Task: estimate the ML-r2SCAN result for hexagonal intermetallic Y2InAl3 (space group No. 194).
Answer: C13 44 GPa

Q: What does ML-r2SCAN+U give for triclinic CeCo3Ni3O10F (space group No. 2)?
A: The C13 is 123 GPa.

Task: estimate the ML-r2SCAN result for monoclinic AcMg6VIr4O22 (space group No. 4).
Answer: C13 89 GPa

Task: estimate the ML-r2SCAN+rVV10 result for CsGaS3 (space group P21/c).
Answer: C13 10 GPa

Q: What does ML-r2SCAN+rVV10 give for triclinic C28H18Gd2N4O16S2 (space group No. 2)?
A: The C13 is 20 GPa.

Task: estimate the ML-r2SCAN result for trigonal ZrSc6TiGa4C4 (space group No. 156).
Answer: C13 50 GPa

Task: estimate the ML-r2SCAN result for trigonal barium molybdenum ruthenium oxide (Ba3MoRu2O9) (space group No. 164).
Answer: C13 117 GPa

Task: estimate the ML-r2SCAN result for triclinic Ba2Sc3FeRhO10 (space group No. 1).
Answer: C13 78 GPa

Task: estimate the ML-r2SCAN result for Y2IrAuC (space group P4/mmm).
Answer: C13 61 GPa

Task: estimate the ML-r2SCAN+rVV10 result for monoclinic gallium selenide (Ga2Se5) (space group No. 12).
Answer: C13 9 GPa

Task: estimate the ML-r2SCAN+U result for hexagonal cesium manganese hydride (Cs2MnH6) (space group No. 186).
Answer: C13 7 GPa

Task: estimate the ML-r2SCAN result for BaZn2Pb2 (space group R3c).
Answer: C13 25 GPa

Task: estimate the ML-r2SCAN result for rhombohedral Cs18V4Ga2PdRh3 (space group No. 160).
Answer: C13 1 GPa

Q: What does ML-r2SCAN+rVV10 give for rhombohedral KZn4Cd4TeP5 (space group No. 166)?
A: The C13 is 26 GPa.

Task: estimate the ML-r2SCAN result for tetragonal BaMn3Cd4Ni6Pt2N4 (space group No. 99).
Answer: C13 90 GPa

Q: What does ML-r2SCAN give for monoclinic yttrium niobium carbide (Y2Nb2C3) (space group No. 12)?
A: The C13 is 89 GPa.

Q: What does ML-r2SCAN give for CsCdP (space group P4/nmm)?
A: The C13 is 15 GPa.

Task: estimate the ML-r2SCAN result for KNaAu2O4 (space group C2/m).
Answer: C13 26 GPa

Task: estimate the ML-r2SCAN result for rhombohedral intermetallic Ti2ZrMoCo8 (space group No. 160).
Answer: C13 119 GPa

Q: What does ML-r2SCAN give for rhombohedral intermetallic AgRu2Sn4 (space group No. 166)?
A: The C13 is 71 GPa.

Q: What does ML-r2SCAN+U give for Co3P2O7 (space group P21/c)?
A: The C13 is 72 GPa.

Q: What does ML-r2SCAN give for tetragonal strontium rhodium palladium arsenide (Sr2RhPd3As4) (space group No. 115)?
A: The C13 is 85 GPa.

Task: estimate the ML-r2SCAN+rVV10 result for tetragonal Sr5OS4 (space group No. 79).
Answer: C13 25 GPa

Task: estimate the ML-r2SCAN result for monoclinic Sr10B3Ru4O23 (space group No. 10).
Answer: C13 77 GPa

Q: What does ML-r2SCAN give for orthorhombic intermetallic MgIrAl2 (space group No. 63)?
A: The C13 is 77 GPa.

Q: What does ML-r2SCAN give for Y4Mn3Al (space group Pmm2)?
A: The C13 is 35 GPa.

Q: What does ML-r2SCAN give for monoclinic intermetallic Mg4Ag5Ni (space group No. 12)?
A: The C13 is 52 GPa.

Task: estimate the ML-r2SCAN+rVV10 result for monoclinic Sr6Sb2PN (space group No. 14).
Answer: C13 24 GPa

Q: What does ML-r2SCAN give for rhombohedral Cs9Ge2Pb12Au (space group No. 160)?
A: The C13 is 7 GPa.

Q: What does ML-r2SCAN+rVV10 give for tetragonal cesium aluminum vanadium selenide (Cs7Al8VSe24) (space group No. 123)?
A: The C13 is 12 GPa.

Task: estimate the ML-r2SCAN result for SbCa4Pt5 (space group P4/mmm).
Answer: C13 72 GPa

Q: What does ML-r2SCAN give for orthorhombic Ca4CuB8Mo8Pd (space group No. 51)?
A: The C13 is 78 GPa.